Machine-learning estimates, not calculations

Task: estimate the ML-estimated r2SCAN+rVV10 result for a film of fcc aluminum(100) on trigonal Ni2In3(01-11).
Answer: work of separation 1.84 J/m²

Q: What does ML-estimated r2SCAN+rVV10 give for a zinc(0001)/tin dioxide (100) stack (remark: this method failed a lab check: a work of adhesion's change between two substrates)?
A: The work of separation is 0.85 J/m².

Q: What does ML-estimated r2SCAN+rVV10 give for Pm-3m BaMoO3(100) on Pnnm In4Se3(010) (remark: this method failed a lab check: work of separation)?
A: The work of separation is 0.66 J/m².

Task: estimate the ML-estimated r2SCAN+rVV10 result for a film of D022 NbGa3(001) on rhombohedral indium fluoride (0001) (remark: this method failed a lab check: work of separation).
Answer: work of separation 1 J/m²

Task: estimate the ML-estimated r2SCAN+rVV10 result for a film of hexagonal cadmium sulfide (11-20) on cubic barium telluride (100).
Answer: work of separation 0.82 J/m²

Task: estimate the ML-estimated r2SCAN+rVV10 result for C2/m NbSb2(10-1) on P63/mmc Os(0001).
Answer: work of separation 2.6 J/m²

Task: estimate the ML-estimated r2SCAN+rVV10 result for Pm-3m YbHg(110) on Pnma YCrO3(110) (remark: this method failed a lab check: work of separation).
Answer: work of separation 1.96 J/m²

Task: estimate the ML-estimated r2SCAN+rVV10 result for a film of D03 LaMg3(111) on rhombohedral titanium(III) oxide (0001).
Answer: work of separation 2.61 J/m²

Q: What does ML-estimated r2SCAN+rVV10 give for a film of scheelite-type CaZnF4(001) on spinel magnesium scandium sulfide (100)?
A: The work of separation is 1.27 J/m².

Q: What does ML-estimated r2SCAN+rVV10 give for a film of rhombohedral PdCoO2(01-15) on AlB2-type ytterbium disilicide (11-20)?
A: The work of separation is 3.12 J/m².

Task: estimate the ML-estimated r2SCAN+rVV10 result for a platinum(001)/tin monoxide (001) stack (remark: this method failed a lab check: a work of adhesion's change between two substrates).
Answer: work of separation 2.55 J/m²

Q: What does ML-estimated r2SCAN+rVV10 give for Fm-3m Pt(111) on Fm-3m K2PdCl6(111) (remark: this method failed a lab check: work of separation)?
A: The work of separation is 0.95 J/m².

Q: What does ML-estimated r2SCAN+rVV10 give for a film of orthorhombic YGe(001) on orthorhombic zirconium monosilicide (111)?
A: The work of separation is 1.86 J/m².

Q: What does ML-estimated r2SCAN+rVV10 give for a film of tetragonal CuAu(001) on α-MoGe2(100)?
A: The work of separation is 3.24 J/m².

Task: estimate the ML-estimated r2SCAN+rVV10 result for a film of cubic BaNbO3(110) on CsCl-type SmRh(110).
Answer: work of separation 1.88 J/m²

Q: What does ML-estimated r2SCAN+rVV10 give for a film of cubic Cu3Au(110) on body-centered tetragonal indium(101)?
A: The work of separation is 2.16 J/m².

Q: What does ML-estimated r2SCAN+rVV10 give for a film of cubic cobalt monosilicide (110) on cubic FeNi3(110)?
A: The work of separation is 4.67 J/m².

Q: What does ML-estimated r2SCAN+rVV10 give for Cmcm TaB(111) on Pm-3m SrHg(111)?
A: The work of separation is 1.86 J/m².

Task: estimate the ML-estimated r2SCAN+rVV10 result for a film of tetragonal Y2BiO2(001) on hexagonal nickel antimonide (10-10).
Answer: work of separation 2.37 J/m²

Task: estimate the ML-estimated r2SCAN+rVV10 result for a film of monoclinic HZO(001) [ferroelectric hafnia (100)] on tetragonal hafnium oxide (001).
Answer: work of separation 3.65 J/m²

Q: What does ML-estimated r2SCAN+rVV10 give for Cmc21 BaZnF4(010) on P63/mmc CaIn2P2(10-10)?
A: The work of separation is 0.44 J/m².

Q: What does ML-estimated r2SCAN+rVV10 give for a film of trigonal selenium(10-10) on rock-salt lithium iodide (100)?
A: The work of separation is 0.23 J/m².

Task: estimate the ML-estimated r2SCAN+rVV10 result for a film of tetragonal copper indium diselenide (101) on tetragonal zinc germanium arsenide (101).
Answer: work of separation 0.87 J/m²

Task: estimate the ML-estimated r2SCAN+rVV10 result for a film of cubic gallium arsenide (110) on cubic lithium bromide (110).
Answer: work of separation 0.62 J/m²

Q: What does ML-estimated r2SCAN+rVV10 give for a film of delafossite PtCoO2(0001) on tetragonal copper indium sulfide (103) (remark: this method failed a lab check: work of separation)?
A: The work of separation is 3.4 J/m².

Q: What does ML-estimated r2SCAN+rVV10 give for a film of titanium dioxide (110) [P4_2/mnm] on pyrite-type ruthenium ditelluride (110)?
A: The work of separation is 0.69 J/m².

Q: What does ML-estimated r2SCAN+rVV10 give for a film of monoclinic niobium triselenide (001) on Chevrel-phase Mo3Te4(10-11)?
A: The work of separation is 0.42 J/m².

Task: estimate the ML-estimated r2SCAN+rVV10 result for Fm-3m ZrC(100) on P63/mmc Tc(0001).
Answer: work of separation 3.39 J/m²

Task: estimate the ML-estimated r2SCAN+rVV10 result for a film of tetragonal copper gallium diselenide (110) on orthorhombic Na3AgO2(011).
Answer: work of separation 0.78 J/m²

Task: estimate the ML-estimated r2SCAN+rVV10 result for a film of fluorite-type PtIn2(110) on tetragonal copper gallium diselenide (110) (remark: this method failed a lab check: work of separation).
Answer: work of separation 0.9 J/m²

Task: estimate the ML-estimated r2SCAN+rVV10 result for a film of fcc silver(111) on tetragonal niobium phosphide (001).
Answer: work of separation 2.89 J/m²

Q: What does ML-estimated r2SCAN+rVV10 give for a silver(001)/rock salt-type tantalum nitride (001) stack (remark: this method has passed no lab check, and failed one on pairs that react)?
A: The work of separation is 1.75 J/m².